Formula  Space group  System  Functional  Remark  Result
CdZnO₂  #166  (01-15)-oriented surface  ML-r2SCAN  -  IP 5.1 eV
BaSr7GeTi7O24  P-1  -  ML-r2SCAN+U  without LO-TO splitting  highest-frequency Γ mode without LO–TO splitting 846 cm⁻¹
MgCoTeO₆  #163  -  ML-r2SCAN+U  without LO-TO splitting  highest-frequency Γ mode without LO–TO splitting 719 cm⁻¹
SbAsPCl₁₃  #139  -  ML-r2SCAN+rVV10  -  shear modulus μ 5 GPa
CoPS₄  #12  -  ML-HSE06  -  predicted energy band gap 1.5 eV
MgO(100) deposited on TiAlN₂(001) [rock salt (100)]  -  -  ML-r2SCAN+rVV10  this method failed a lab check  work per unit area to separate the interface into two free surfaces 2.1 J m-2
C10H18O6Ni  P-43m  -  ML-r2SCAN+rVV10  -  electron effective mass m* 15 m0
GaAs0.5625P0.3125Sb0.125/ZnSe on InP(001)  -  -  ML-HSE06 with spin–orbit coupling  this method failed a lab check  E_c(ZnSe) - E_c(GaAs₀.₅₆₂₅P₀.₃₁₂₅Sb₀.₁₂₅) 0.2 eV
Hf₃GeSi  #65  -  ML-r2SCAN  -  bulk resistivity at room temperature 34 uOhm cm
LaMnO(AsO4)  P-1  (001) surface  ML-r2SCAN  -  surface energy σ 0.7 J m-2
Ta₂Si₃As  #129  (101)-oriented surface  ML-r2SCAN  -  surface energy σ 1.9 J m-2
Pt₄Pd  #129  -  ML-PBEsol with spin–orbit coupling  -  bulk resistivity at room temperature 14 uOhm cm
LaRh₂Sn₃  #12  (010)-oriented surface  ML-r2SCAN  -  O adsorption energy (r2SCAN) -1.2 eV
CsRb2HgAt4  P4/mmm  (102) surface  ML-r2SCAN+rVV10  -  surface energy σ 0.2 J m-2
DyCd₂₁Se₁₄Cl₁₇  #13  -  ML-HSE06  -  ε_∞ 4.9
Zr₃₆UCoGeH₄  #59  -  ML-r2SCAN  -  predicted energy band gap 0.0 eV
chromium (Cr)  #229  single beryllium impurity atom  ML-r2SCAN  -  enthalpy of solution from the pure element 0.3 eV
Ca₃Au₂Sb  #164  paired Ca-on-Sb and Sb-on-Ca antisites, charge: 0  ML-r2SCAN  -  energy cost of swapping two nearby atoms 3.1 eV
In0.0625Al0.125Ga0.8125N/Al0.625Ga0.375N on AlN(10−10)  -  -  ML-HSE06 with spin–orbit coupling  this method failed a lab check  E_c(Al₀.₆₂₅Ga₀.₃₇₅N) - E_c(In₀.₀₆₂₅Al₀.₁₂₅Ga₀.₈₁₂₅N) 0.8 eV
BeTe(110)/Ta₃N₅(001) heterointerface  -  -  ML-r2SCAN+rVV10 with HSE06 band edges  -  E_v(BeTe) - E_v(Ta₃N₅) 1.4 eV
K6MoP4  P63mc  -  ML-r2SCAN+rVV10  -  hole effective mass 3.1 m0
W₃Ge₂O₁₃  #2  -  ML-r2SCAN+U  -  low-frequency dielectric constant 25
monolayer WSSe (Se side down) on Ti2CCl2  -  -  ML-r2SCAN+rVV10  -  unrelaxed work of separation W_sep 0.3 J m-2
amorphous SiO₂/HfO₂ interface modified by an oxide layer of 50 at.% Dy and 50 at.% Zr on a cation basis  -  -  ML-r2SCAN  a learned potential made the glass; this method failed a lab check; the HfO2 is largely crystalline  Vth change -0.23 V